Compound, Symmetry, Theory, Predicted band gap [eV]
MgReN3, No. 15, ML-evGW0, 3.07
GeSi2S6, No. 145, ML-DD-r2SCANH with spin-orbit coupling, 3.75